ML estimates for known or invented materials.

* Mg2GeBr6 in P-31m: ML-r2SCAN+rVV10 predicted band gap 3.5 eV
* InMn2SmGe2O10 in C2, (100) face: ML-r²SCAN (remark: 4f levels left out) ionization energy 5.9 eV
* PtAg2 in Imma: ML-r²SCAN electrical resistivity at 300 K 3.6 micro-ohm cm
* LaSn3–BP (001) interface: ML-r2SCAN with HSE06 band edges (remark: this method failed a lab check) φ_Bn 0.9 eV
* Y2SrO4 in C2: ML-r2SCAN+rVV10 (remark: without LO-TO splitting) highest-frequency Γ mode without LO–TO splitting 582 cm^-1
* ZnRh9Ti2 in P4/mmm: ML-r²SCAN free-carrier plasma frequency 4.8 eV
* RbPHS3 in C2/m: ML-r²SCAN hole effective mass 1.5 m0
* Zn2Lu2O5 in C2/m: ML-r2SCANh static k value 14
* Ca3B3N5 in P-1: ML-r2SCAN+rVV10 bulk elastic modulus 97 GPa
* InxAl1−xSb (x = 0.375)/In0.0625Al0.9375As0.3125Sb0.6875 heterojunction, coherently strained to (001)-oriented AlAs: ML-HSE06+SOC (remark: this method failed a lab check) valence band offset ΔE_v (positive if lower in In0.0625Al0.9375As0.3125Sb0.6875) 0.5 eV
* Hf3Mo electrode on a-SiO2: ML-r²SCAN (remark: a learned potential made the glass; this method failed a lab check) EWF 3.7 eV
* Na2MgSiSe3S in Cm: ML-DD-r2SCANH with spin-orbit coupling predicted band gap 4.2 eV
* ScSeTe in P-1: ML-r²SCAN bulk elastic modulus 41 GPa
* Tl (0001) coating on KCl (001): ML-r2SCAN+rVV10 with HSE06 band edges φ_Bn 2.5 eV
* SnBiF7 in P21: ML-HSE06 optical dielectric constant 2.4
* KTaxSb1−xO3 (x = 0.5)/SrSnO3 heterojunction, coherently strained to (001)-oriented Ba0.5Ca0.5HfO3: an ML model of a dielectric-dependent hybrid+SOC (remark: this method failed a lab check) conduction band offset ΔE_c (positive if lower in KTa0.5Sb0.5O3) -0.7 eV
* melt-quenched amorphous Ta24Te50S26: ML-r2SCAN+rVV10 (remark: a learned potential made the glass) material density 6.3 g/cm3
* amorphous SiO2/HfO2 interface modified by an oxide layer of 75 at.% Mo and 25 at.% Be on a cation basis: ML-r²SCAN (remark: a learned potential made the glass; this method failed a lab check; the HfO2 is largely crystalline) change in threshold voltage -0.12 V
* SnMg2P4O14 in P-1: ML-HSE06 optical dielectric constant 2.6
* amorphous Ni56Al44 oxynitride with 10% N: ML-r2SCAN+rVV10 (remark: a learned potential made the glass) formation energy relative to the pure elements -2.2 eV/atom
* TlNa3S4 in Pmn21: ML-HSE06 predicted band gap 2.1 eV
* C13H24ClNO in P-1, at 300 K: ML-r²SCAN lattice thermal conductivity κ_l in the absence of isotopic disorder 1.3 W m⁻¹ K⁻¹
* MoSr3LiO6 in C2/c, neutral point defect V_O, O-rich: ML-r²SCAN ΔE_f 5.1 eV
* GaSc4SbN in R-3m: ML-GGA-PBEsol rigidity modulus 53 GPa
* HgFr3HF6 in P41: ML-r²SCAN (remark: without LO-TO splitting) highest-frequency Γ mode without LO–TO splitting 1849 cm^-1
* PtZnF6 in R-3, point defect S_F: ML-r2SCAN with HSE06 band edges (remark: further charges may be stable) charge-state transition level (0/+) referenced to the VBM 1.4 eV
* β-AlGaO3/β-AlInxGa1−xO3 (x = 0.25) heterojunction, coherently strained to (010)-oriented β-Al0.25Ga1.75O3: an ML model of a dielectric-dependent hybrid+SOC (remark: this method failed a lab check) conduction band offset ΔE_c (positive if lower in β-AlGaO3) -0.5 eV
* melt-quenched amorphous Y0.55Si0.45O0.674N0.701: ML-r2SCAN+rVV10 (remark: a learned potential made the glass) tensile modulus 127 GPa
* AgFeC6O3Cl3 in P63mc: ML-r2SCAN+rVV10 hole effective mass 21 m0
* ZnHg2Te3 in Cc, point defect Te_Zn: ML-DD-RSH-CAM (remark: further charges may be stable) charge-state transition level (0/+) referenced to the VBM 0.4 eV
* C2/m Lu2Si2O7(010) on 4H SiC(10-10): ML-r2SCAN+rVV10 with HSE06 band edges valence band offset ΔE_v (positive if lower in SiC) -2.7 eV
* In0.125Al0.8125Ga0.0625As0.0625P0.9375/InxGa1−xP (x = 0.6875) heterojunction, coherently strained to (001)-oriented GaAs: ML-HSE06+SOC (remark: this method failed a lab check) conduction band offset ΔE_c (positive if lower in In0.125Al0.8125Ga0.0625As0.0625P0.9375) 0.1 eV